Surrogate-model predictions

Calculations on As replacing an O atom next to a Ta atom occupying a Hf site in monoclinic HfO2 (P21/c) with surrogate HSE06 yield a binding energy (positive if they attract) (between neutral defects) of 2.91 eV.